| compound | symmetry | system | functional | result |
|---|---|---|---|---|
| Rh3Te8 | P-6 | (13-40) surface | ML-RPBE | adsorption energy of O by RPBE 1.75 eV |
| V2S3(10-1) | P2_1/m | - | ML-RPBE | adsorption energy of N by RPBE 1.01 eV |
| FeIr3S6(100) | P4_1 | - | ML-RPBE | adsorption energy of O by RPBE 0.98 eV |
| Sn2HfIn3(001) | P4/mmm | - | ML-RPBE | adsorption energy of Cl by RPBE -0.58 eV |
| VAlAs(010) | Fdd2 | - | an ML model of the study of adsorption in HSE06+D4 (starting from r²SCAN's structures) | adsorption energy of H by HSE06+D4 -0.57 eV |
| Ca2Ni2Pt(001) | Immm | - | ML-RPBE | adsorption energy of OOH by RPBE 1.81 eV |
| NpGe3S4(310) | Pm-3n | - | ML-DFT (r2SCAN) | adsorption energy of CO by r2SCAN -0.57 eV |
| LaGaIn2(11-22) | P6_3/mmc | - | ML-RPBE | adsorption energy of H by RPBE -0.08 eV |
| CoTa3Ag6(0001) | P6_322 | - | ML-DFT (r2SCAN) | adsorption energy of O by r2SCAN 1.28 eV |
| DyYNi4Si4(001) | P4/mmm | - | ML-DFT (r2SCAN) | adsorption energy of N by r2SCAN -1.69 eV |
| Ca2CdZn3P4 | P-3m1 | (0001) surface | an ML model of the study of adsorption in HSE06 (starting from r²SCAN's structures) | adsorption energy of NH3 by HSE06 -0.73 eV |
| HfSiAs(111) | P4/nmm | - | an ML model of the study of adsorption in HSE06 (starting from r²SCAN's structures) | adsorption energy of CO by HSE06 -1.09 eV |